Learned estimates of DFT results for known or invented materials (not simulated directly)

[ML-r²SCAN] amorphous Si51La21Y19Ti9 oxide (remark: a learned potential made the glass): predicted bandgap with tail states = 3.63 eV
[ML-HSE] amorphous Sc–As–Te (10 at.% Sc, 52 at.% As and 38 at.% Te) (remark: a learned potential made the glass): predicted band gap Eg excluding band-tail states = 1.54 eV
[ML-HSE] amorphous Sr49As43Mg8 oxide (remark: a learned potential made the glass): predicted bandgap with tail states = 4.71 eV
[ML-HSE] amorphous Si-Y-La-O-N (cation ratio Si:Y:La = 54:27:19, N/(N+O) = 0.07) (remark: a learned potential made the glass): predicted bandgap with tail states = 5.08 eV
[ML-HSE] amorphous Si-Ti-Al-O-N (cation ratio Si:Ti:Al = 51:34:15, N/(N+O) = 0.4) (remark: a learned potential made the glass): predicted bandgap with tail states = 2.97 eV
[ML-r2SCAN+D3] amorphous Ge–Si–Te–Se (15 at.% Ge, 19 at.% Si, 49 at.% Te and 17 at.% Se) (remark: a learned potential made the glass): predicted band gap Eg excluding band-tail states = 1.25 eV
[ML-r²SCAN] amorphous Si47Y36Mg17 oxide (remark: a learned potential made the glass): predicted bandgap with tail states = 4.57 eV
[ML-HSE] amorphous Ga–Si–Te–Se (8 at.% Ga, 49 at.% Si, 16 at.% Te and 27 at.% Se) (remark: a learned potential made the glass): predicted band gap Eg excluding band-tail states = 1.96 eV
[ML-HSE] amorphous Si-La-O-N (cation ratio Si:La = 91:9, N/(N+O) = 0.37) (remark: a learned potential made the glass): predicted bandgap with tail states = 4.43 eV
[ML-r²SCAN] amorphous Au47Si41Ti12 oxide (remark: a learned potential made the glass): predicted bandgap with tail states = 2.60 eV
[ML-HSE] amorphous Mg52Si28Ta20 oxynitride with 23% N (remark: a learned potential made the glass): predicted bandgap with tail states = 4.08 eV
[ML-HSE] amorphous Ti0.5Si0.29Ta0.13Al0.08Ox (remark: a learned potential made the glass): predicted bandgap with tail states = 4.26 eV